Rough figures, taken from calculations and perturbed at random

## β-Ga2O3, Ca_Ga substitutional defect in the first coordination shell of the Al_Ga substitutional defect
approximate HSE06 results
energy gain upon Al_Ga(0) + Ca_Ga(0) → Al_Ga–Ca_Ga(0): 0.12 eV

## Sc2O3 (Ia-3), migration of interstitial Ga, bixbyite, charge +3
approximate r2SCAN results
migration barrier (in all three dimensions): 1.46 eV

## monoclinic HfO2, Y replacing a Hf atom paired with a missing O atom
approximate HSE06 results
ε(0/-1) above the valence band maximum: 4.52 eV

## BN (F-43m), interstitial palladium diffusion, zinc-blende, charge +2, unpaired electrons: 2
approximate r2SCAN results
remark: If the spin changes on the way, to 0 unpaired electrons, the barrier in r2SCAN could be as low as 2.29 eV; In HSE06 the form with 0 unpaired electrons is 0.10 eV lower, and its own barrier is 2.36 eV
diffusion barrier (in all three dimensions): 2.36 eV

## zinc-blende InP, substitutional N on the P sublattice next to Si at an In site
approximate HSE06 results
remark: at or just beyond a band edge in HSE06
location of ε(+1/0) above the valence band edge: 1.55 eV

## fluorite-type CoSi2, interstitial H atoms
approximate r2SCAN results
long-range migration barrier (in all three dimensions): 0.39 eV

## zinc-blende GaP (F-43m), Ga vacancy as a nearest neighbour of a single P vacancy
approximate HSE06 results
remark: v_Ga can rearrange into a lower defect; v_P can rearrange into a lower defect
binding energy (positive if they attract) (v_Ga(-2) + v_P(-1) → v_Ga–v_P(-3)): 1.75 eV

## ZB GaAs, complex of selenium at an arsenic site and silicon at a gallium site
approximate HSE06 results
neutral binding energy: -0.65 eV